Learned estimates of DFT results for known or invented materials (not calculations)

Within ML-DD-RSH-CAM, a Se<sub>i</sub> center in Na<sub>3</sub>Ag<sub>3</sub>Bi<sub>2</sub>Se<sub>6</sub> (Fm-3m, #225) (remark: further charges may be stable) is found to have a (+1/0) thermodynamic transition level above the valence band edge of 0.2 eV.